Values estimated by a neural network for materials that may not exist

formula & symmetry & method & estimated band gap [eV] \\
\hline
Rb2OsO2F4 & I4/mmm & ML-hybrid DFT (HSE06) & 3.20 \\
PdSn₄Se₃ & Pm & ML-hybrid DFT (HSE06) & 0.00 \\
PdCuC & Cmcm & ML-hybrid DFT (HSE06) & 0.00 \\
YScTeO₆ & Im3̄ & ML-hybrid DFT (HSE06) & 4.94 \\
Ba₂Sr₅Bi₃O₂ & I4/mmm & ML-hybrid DFT (HSE06) & 0.00 \\
Ba₈Cr₃RuO₁₆ & I422 & ML-hybrid DFT (HSE06) & 1.98 \\
K₆Rb₆Zr₃Po₁₂Te₂Mo & P4mm & ML-hybrid DFT (HSE06) & 0.96 \\
Cu₄O(SeO₄) & I4̄ & ML-hybrid DFT (HSE06) & 0.61 \\